Surrogate-model predictions

## diamond cubic Si, 1NN complex of the Cd-on-Si substitution with substitutional S on the Si site
ML-HSE06 results
binding energy in the neutral charge state: 2.92 eV

## 4H-SiC, Cl occupying one C site next to S at a site normally held by C
ML-HSE06 results
complex binding energy for total charge +1: 0.85 eV

## quartz (SiO2) (P3221), B_Si-V_Si complex
estimated HSE06 results
remark: shallow levels aren't counted
thermodynamic -4/-5 level above the valence band: 6.28 eV

## anatase (TiO2), F_O substitution next to Si replacing a Ti atom
ML-estimated HSE06 results
binding energy of the pair in charge state +2: -0.01 eV

## wurtzite BeO, Re_Be substitution paired with a chromium interstitial
surrogate HSE06 results
energy gain upon Re_Be(+2) + Cr_i(+2) → Re_Be–Cr_i(+4): -2.19 eV

## wurtzite GaN, single C atom replacing Ga directly beside an extra Cu atom between lattice sites
estimated HSE06 results
stabilization energy of the pair in C_Ga(+1) + Cu_i(-1) → C_Ga–Cu_i(0): 2.89 eV

## rhombohedral perovskite LaAlO3, Ca_Al-Ge_Al pair
surrogate HSE06 results
charge-conserving binding energy for Ca_Al(-1) + Ge_Al(0) → Ca_Al–Ge_Al(-1): 0.03 eV

## sapphire (Al2O3), nearest-neighbor pair of calcium at an aluminum site and a Be_Al substitution
surrogate HSE06 results
remark: shallow levels aren't counted
transition level below conduction band (+2/+1): 7.83 eV

## Si2N2O (Cmc21), Fe on interstitial sites [+3], orthorhombic
ML-predicted HSE06 results
energy barrier for diffusion (excluding formation): 0.71 eV

## baddeleyite (ZrO2), lithium on the zirconium site paired with a carbon interstitial
ML-estimated HSE06 results
binding energy (positive if they attract) (between neutral defects): 7.37 eV

## bulk hexagonal BN, Re on B's site next to interstitial Cu
ML-estimated HSE06 results
remark: shallow levels aren't counted
transition level above valence band (+2/+1): 1.69 eV

## litharge-type SnO, complex of hafnium at a tin site and potassium in place of one tin atom
surrogate HSE06 results
E_B (neutral): 0.01 eV

## β-Si3N4, Re_Si-Li_i complex
ML-HSE06 results
remark: shallow levels aren't counted
E(+3/+2) − E_VBM: 0.35 eV

## bixbyite In2O3, Zr_In substitutional defect paired with substitutional Br on the O site at nearest-neighbour distance
ML-estimated HSE06 results
equilibrium binding energy at the host's own trapped hole's level: -1.01 eV

## HfZrO4 (Pc), Sr atom occupying a Hf site next to an extra, interstitial Cu atom, an ordered alloy
surrogate HSE06 results
energy lowering upon pairing, Sr_Hf(0) + Cu_i(+2) → Sr_Hf–Cu_i(+2): 0.25 eV

## zinc-blende CdTe, Sn_int^0
surrogate HSE06 results
diffusion barrier: 0.66 eV

## ZnTe (F-43m), C on Te's site next to interstitial Cu
ML-predicted HSE06 results
remark: shallow levels aren't counted
thermodynamic +1/-1 level above the valence band: 0.03 eV

## 2H-WS2 (P63/mmc), nearest-neighbour pair of substitutional As on the W site and the F_S substitutional defect
ML-HSE06 results
binding energy for all-neutral constituents: 1.53 eV

## HfO2 (Pca21), diffusing Co interstitials carrying total charge +1, polar orthorhombic
ML-predicted r2SCAN results
long-range migration barrier: 2.19 eV

## zinc-blende GaAs, nearest-neighbor pair of substitutional Re on the Ga sublattice and O at an As site
surrogate HSE06 results
E_B (neutral): 0.83 eV

## β-Ga2O3 (C2/m), nearest-neighbor pair of Ta on the Ga site and Sb on the Ga site
ML-HSE06 results
charge-neutral pair binding energy: 0.27 eV

## wurtzite AlN (P63mc), Ga on Al's site next to interstitial Fe
surrogate HSE06 results
binding energy when E_F lies at the conduction band's bottom: 0.11 eV

## crystalline InGaZnO4, with Ga and Zn ordered in rows, one Ga atom in place of a host Zn atom paired with the Br-on-O substitution at nearest-neighbour distance
surrogate HSE06 results
binding energy with the Fermi level at the conduction band's bottom: -0.55 eV

## zinc-blende InP, first-neighbour pair formed by Na at a site normally held by In and the Zn-on-In substitution
ML-predicted HSE06 results
binding energy of the 0 complex: 0.51 eV

## zinc-blende BAs, Al_B-Ca_B complex
surrogate HSE06 results
binding energy at E_F = mid-gap: -0.07 eV

## hexagonal La2O3, extra, interstitial Li atom beside a Be_La substitution
ML-HSE06 results
remark: shallow levels aren't counted
position of the 0/-1 level above the VBM: 4.84 eV

## cubic Y2O3, substitutional Ta on the Y site immediately neighbouring a single W atom replacing Y
surrogate HSE06 results
binding energy (positive if they attract) (Ta_Y(+2) + W_Y(+2) → Ta_Y–W_Y(+4)): -0.61 eV

## GaSb (F-43m), Br in interstitial configuration carrying total charge -1, zinc-blende
ML-r2SCAN results
migration enthalpy: 1 eV

## rock-salt MgO, Al_Mg-C_i pair
surrogate HSE06 results
association energy for Al_Mg(+1) + C_i(-2) → Al_Mg–C_i(-1): 1.57 eV

## SiGe (F-43m), Cd atom at an interstitial site in charge state 0, ordered zinc-blende
ML-r2SCAN results
migration energy: 1.07 eV

## diamond-cubic Ge (Fd-3m), Cl_Ge-Ga_Ge complex
estimated HSE06 results
binding energy for all-neutral constituents: 1.58 eV

## TiN (Fm-3m), Sr_N–V_N complex, rock-salt
ML-estimated r2SCAN results
migration enthalpy: 3.74 eV